Crystal  Space group  Method  Maximum plasma energy ħω_p [eV]
Ca4Co3Ge  P4/mmm  ML-r2SCAN  2.88